Estimated by a model fitted to DFT

At the ML-predicted DFT-HSE06 level, Fe migration by the interstitial mechanism in HfO2 (Pca21) (polar orthorhombic, charge 0) shows a migration barrier of 1.61 eV.